Properties predicted by machine learning for materials that may not exist (not simulated directly)

* lithium hexafluorophosphate (Fm-3m, no. 225): ML-r2SCAN shifted to the HSE06 gap index of refraction n for 589 nm light 1.34
* Sr32Mg21Zn14Cu3C2 (C2/m, no. 12): ML-r2SCAN meta-GGA absorptance averaged over the solar spectrum in the opaque limit 33 %